Estimates from a network trained on simulations for possibly hypothetical materials

ML-r2SCAN run on VRhPt14 [P4/mmm] finished: resistivity at 300 K = 19.5 μΩ cm
ML-r2SCAN run on Nb5Ru4Si4 [Imma] finished: shear modulus = 112 GPa